# Values estimated by a neural network (not first-principles results)

With ML-r²SCAN+U, we obtain for FeSeO$_3$·2H$_2$O in P2$_1$/c, #14 a G-modulus of 19.9 GPa.
With ML-DFT (r2SCAN), we obtain for YPAg$_4$ in C2/m, #12 a G-modulus of 28.2 GPa.
With ML-DFT (r2SCAN), we obtain for Fe15N2O in P4/mbm a G-modulus of 75 GPa.
Calculations on Rb$_3$SeS$_2$ in P-62m, #189 with ML-r²SCAN+rVV10 yield a G-modulus of 8.1 GPa.
Calculations on ZnMnO$_2$ (zinc manganese oxide) in R-3m, #166 with ML-r²SCAN+U yield a G-modulus of 62 GPa.
With ML-r²SCAN+rVV10, we obtain for C$_8$H$_4$O$_4$Zr in C2, #5 a G-modulus of 11.6 GPa.
Calculations on Nb$_8$TiS$_9$ (niobium titanium sulfide) in C2/m, #12 with ML-DFT (r2SCAN) yield a G-modulus of 79 GPa.
Calculations on Ca$_2$Mn$_{12}$S$_7$ (calcium manganese sulfide) in P-6, #174 with ML-DFT (r2SCAN) yield a G-modulus of 38.5 GPa.
With ML-r²SCAN+rVV10, we obtain for Sc$_2$SnS (scandium tin sulfide) in R-3m, #166 a G-modulus of 40.1 GPa.
Calculations on Tc$_2$OsB$_2$ (technetium osmium boride) in P4/mbm, #127 with ML-DFT (r2SCAN) yield a G-modulus of 175 GPa.
With ML-DFT (r2SCAN), we obtain for Bi$_4$Ge$_5$BO$_{17}$F in Pc, #7 a G-modulus of 34.4 GPa.
Calculations on ZnSn$_5$(PO$_4$)$_6$ in Cc, #9 with ML-DFT (r2SCAN) yield a G-modulus of 38.5 GPa.